C-type O7Si2Tm2, neutral oxygen vacancy, O-rich | ML-r²SCAN | defect formation energy 6.1 eV
BeC2Nb4 (space group Cmcm), neutral carbon vacancy, C-rich | ML-r²SCAN | defect formation energy 2.4 eV
K2Li2S4Ti (space group P4_2/mcm), neutral titanium vacancy, Ti-rich | ML-r²SCAN+rVV10 | defect formation energy 7.6 eV
MnO8P2Zn2 (space group P-1), neutral oxygen vacancy, O-rich | ML-r²SCAN+U | defect formation energy 4.6 eV